Estimates, from a fitted model

For each compound: ML-estimated Debye temperature [kelvins]; ML-estimated incompressibility [GPa]; ML-estimated formation enthalpy per atom [eV/atom]; ML-estimated H_V [GPa]
La4FeRe2O14 | 357, 132, -2.81, 6.6
SrPd0.6Ru0.4Si3 | 363, 94, -0.55, 6.6
LaGaCu | 235, 64, -0.46, 4.16
Cu2.87Ag0.13SbSe4 (I-42m, tetragonal) | 234, 62, -0.22, 1.85
La2CoAl4Si2 | 400, 89, -0.66, 5.3
Cr0.08Ti0.92B1.97 | 1155, 248, -1.03, 25.9
SnF3 | 222, 36.7, -2.49, 2.36
VBiS4 | 213, 37.7, -0.60, 1.71
Sr3Al12Ru4 (P63/mmc, hexagonal) | 390, 93, -0.50, 6.5
LuSi2Pt5 | 257, 209, -0.97, 6.7
Ba2Cr3P0.2As1.8O2 | 291, 73, -1.49, 5.5
LaNi4Si12 | 554, 135, -0.39, 11.2
CoBr | 168, 23.3, -0.48, 1.23
LaMg0.85Pt4Ru0.15 | 256, 170, -0.84, 5.8
BaFe6Ge6 | 387, 116, -0.23, 8.0
LaCPO | 283, 66, -1.75, 4.64
Yb2Re3B5 (P4/mnc, tetragonal) | 360, 221, -0.48, 17.0
V3Sn2 | 342, 112, -0.18, 4.35
LiIn2As2 | 252, 48.6, -0.43, 3.11
AgCdAs | 197, 71, -0.08, 1.35
ClHfNbTi | 278, 102, -0.76, 4.09
Ir0.9Bi0.168Sb0.672Se | 289, 144, -0.51, 8.7
V5Si0.76P2.24 | 555, 190, -0.82, 12.0
Dy2Co12Ru7 | 380, 195, -0.07, 5.5